Machine-learning estimates, not calculations

compound, symmetry, case, theory, remark, result
zinc-blende GaP, -, C on P's site next to Sn on Ga's site, ML-estimated HSE06, -, binding energy of the 0 complex 0.59 eV
antiferrodistortive SrTiO3, -, La substituting for Ti next to a Se_O substitution, estimated HSE06, -, complex binding energy with E_F at mid-gap -0.01 eV
α-Al2O3, R-3c, complex of a Ge atom occupying an Al site and a Sr atom occupying an Al site, ML-HSE06, -, complex binding energy for total charge -4 -0.63 eV
"SiGe, ordered as zinc blende (the real alloy is random)", -, fluorine substituting for germanium next to a Co_i interstitial, ML-estimated HSE06, shallow levels aren't counted, transition level for 0/-1 relative to the VBM 1.03 eV
wurtzite GaN, P63mc, Mg on Ga's site next to a vacancy of N, ML-HSE06, -, Fermi-level-dependent binding energy at the conduction band's bottom 0.83 eV
ZrO2, P42/nmc, "Ag interstitial [+1], tetragonal", estimated HSE06, -, migration barrier 1.53 eV
germanium, -, Al at a site normally held by Ge as a nearest neighbour of a single Br atom replacing Ge, ML-predicted HSE06, -, fixed-charge binding energy (q = +1) 1.17 eV
β-Ga2O3, -, O_i defect and substitutional Mn on the Ga site side by side, ML-HSE06, -, stabilization energy of the pair in Mn_Ga(+1) + O_i(+1) → Mn_Ga–O_i(+2) 0.01 eV
CuAu-I ordered InGaAs2, -, "Fe interstitial next to a single Sn atom replacing In, an ordered alloy", ML-predicted HSE06, -, neutral complex dissociation energy 0.01 eV
CaF2, Fm-3m, Li_Ca-Te_F complex, ML-estimated HSE06, shallow levels aren't counted, ε(+6/+4) referenced to the valence band edge 0.37 eV
BN, P63/mmc, "interstitial Pd atoms, q = +1, hexagonal", ML-r2SCAN, -, migration barrier 0.21 eV
quartz-type GeO2, -, Sc_Ge substitutional defect directly beside a single Fe atom replacing Ge, ML-predicted HSE06, shallow levels aren't counted, transition level below conduction band (+1/0) 4.34 eV